Machine-learning estimates, not calculations

## wurtzite ZnO in P63mc, Zn_i interstitial beside a Cu_i interstitial
ML-HSE06 results
binding energy for all-neutral constituents: -0.19 eV

## zinc-blende SiGe, first-neighbour pair formed by B at a site normally held by Si and Li at an interstitial site, an ordered alloy
estimated HSE06 results
equilibrium binding energy at mid-gap: 0.36 eV

## C in Fd-3m, complex of a S_C substitution and a Cl atom at an interstitial site
ML-predicted HSE06 results
binding energy (positive if they attract) (between neutral defects): 2.31 eV

## 4H-SiC, Ga-on-Si substitution next to a single Si interstitial
ML-HSE06 results
remark: shallow levels aren't counted
(0/-1) level measured from the valence band maximum: 2.72 eV

## Si2N2O in Cmc21, mobile interstitial I in charge state -1, orthorhombic
ML-predicted r2SCAN results
rate-limiting migration barrier: 0.8 eV

## tetragonal SrTiO3 in I4/mcm, nearest-neighbor pair of zinc at a strontium site and magnesium substituting for titanium
surrogate HSE06 results
fixed-charge binding energy for Mg_Ti(0) + Zn_Sr(0) → Mg_Ti–Zn_Sr(0): 0.42 eV

## zinc-blende BAs, Ru_i in the 0 charge state
ML-predicted r2SCAN results
rate-limiting migration barrier: 1.5 eV

## α-quartz SiO2, nearest-neighbour pair of Cd at a site normally held by Si and C on the O sublattice
ML-estimated HSE06 results
remark: shallow levels aren't counted
transition level above valence band (+2/+1): 2.51 eV